Rough figures, taken from calculations and perturbed at random.

The approximate PBE0 number for the E_bind for (Mg_Si-O_N)[0] formed from Mg_Si[−1] + O_N[+1] (energy cost of separating the pair) of O_N-Mg_Si in β-silicon nitride is 1.8 eV.
For v_Ga-Ge_Ga in beta-gallium oxide (C2/m) (remark: v_Ga can rearrange into a lower defect), we find the approximate r2SCAN E_bind for (Ge_Ga-v_Ga)[0] formed from Ge_Ga[+1] + v_Ga[−1] (energy cost of separating the pair) to be about 0.77 eV.
Within approximate HSE06, the E_bind for (Li_Be-v_O)[−4] formed from Li_Be[−1] + v_O[−3] (energy cost of separating the pair) for v_O-Li_Be in α-beryllium oxide (remark: some electrons of Li_Be–v_O(-4) may be the host's own; Li_Be–v_O(-4) has rearranged away from the named sites; Li_Be–v_O(-4) may not be converged; v_O(-3) has rearranged away from the named sites) comes to about -1.8 eV.
The table lists the approximate PBE0 E_bind for (S_O-W_Hf)[−3] formed from S_O[0] + W_Hf[−3] (energy cost of separating the pair) for W_Hf-S_O in baddeleyite-type hafnium oxide (remark: some electrons of S_O–W_Hf(-3) may be the host's own; some electrons of W_Hf(-3) may be the host's own; a level of S_O–W_Hf may be missing) as about 1.37 eV.
Checked the approximate HSE06 E_bind for (C_As-Sn_In)[0] formed from C_As[−1] + Sn_In[+1] (energy cost of separating the pair) for Sn_In-C_As in CuAu-I ordered In0.5Ga0.5As (P-4m2, an ordered alloy) and got 0.1 eV.
The approximate HSE06 E_bind for (Sr_Hf-Zr_Hf)[+2] formed from Sr_Hf[+2] + Zr_Hf[0] (energy cost of separating the pair) for Zr_Hf-Sr_Hf in monoclinic hafnium oxide (P21/c) (remark: the host may rearrange around Sr_Hf–Zr_Hf(+2); the host may rearrange around Sr_Hf(+2)) is -0.65 eV.
What does approximate r2SCAN give for the E_bind for (O_N-v_N)[+1] formed from O_N[+1] + v_N[0] (energy cost of separating the pair) of v_N-O_N in wurtzite gallium nitride? 0.27 eV.
Within the approximate r2SCAN approximation, the E_bind for (v_O-H_i)[+1] formed from v_O[0] + H_i[+1] (energy cost of separating the pair) for a vacancy of O next to interstitial H in InGaZnO4 (P2/m, an ordered alloy) takes the value 1.3 eV.
